Machine-learning estimates, not calculations

{"compound": "α-Al2O3", "space_group": "R-3c", "system": "Ga at a site normally held by Al with Cl at an interstitial site as its nearest neighbour", "method": "ML-estimated HSE06", "binding energy (Fermi level at the conduction band's bottom) [eV]": 0.18}
{"compound": "cubic diamond (C)", "system": "Na at an interstitial site in the first coordination shell of Te on the C sublattice", "method": "ML-predicted HSE06", "fixed-charge binding energy (q = -1) [eV]": 1.83}
{"compound": "bixbyite In2O3", "space_group": "Ia-3", "system": "Na on In's site next to interstitial O", "method": "surrogate HSE06", "binding energy (positive if they attract) (Na_In(0) + O_i(+1) → Na_In–O_i(+1)) [eV]": 2.12}
{"compound": "bulk 2H-MoS2", "system": "nearest-neighbor pair of interstitial K and N in place of one S atom", "method": "ML-estimated HSE06", "binding energy (positive if they attract) (Fermi level at the valence band's top) [eV]": 0.43}
{"compound": "monoclinic ZrO2", "system": "C on the O sublattice and the Mo_Zr substitutional defect on neighbouring sites", "method": "ML-predicted HSE06", "complex binding energy, C_O(+3) + Mo_Zr(+1) → C_O–Mo_Zr(+4) [eV]": 0.36}
{"compound": "3C-SiC", "space_group": "F-43m", "system": "first-neighbour pair formed by a single Mn interstitial and substitutional S on the C site", "method": "surrogate HSE06", "binding energy evaluated at the conduction band's bottom [eV]": 0.25}
{"compound": "quartz-type GeO2", "system": "Hf replacing a Ge atom next to Sn at a Ge site", "method": "ML-predicted HSE06", "binding energy (Fermi level at mid-gap) [eV]": -0.07}
{"compound": "monoclinic HfO2", "system": "As replacing an O atom paired with substitutional Y on the Hf sublattice", "method": "estimated HSE06", "binding energy for As_O(+7) + Y_Hf(-1) → As_O–Y_Hf(+6) [eV]": 1.82}
{"compound": "zinc-blende GaP", "space_group": "F-43m", "system": "Ca on Ga's site next to Nb on Ga's site", "method": "ML-HSE06", "Fermi-level-dependent binding energy at the conduction band's bottom [eV]": -0.05}
{"compound": "diamond-cubic Ge", "space_group": "Fd-3m", "system": "F_i interstitial paired with a Mn_i interstitial", "method": "ML-HSE06", "binding energy of the +1 complex [eV]": 0.94}
{"compound": "cassiterite (SnO2)", "system": "La_Sn-Mg_Sn pair", "method": "ML-estimated HSE06", "binding energy (positive if they attract) (La_Sn(0) + Mg_Sn(+1) → La_Sn–Mg_Sn(+1)) [eV]": 1.62}
{"compound": "zinc-blende GaAs", "space_group": "F-43m", "system": "B occupying one Ga site and the S-on-As substitution side by side", "method": "estimated HSE06", "E_B (neutral) [eV]": -0.27}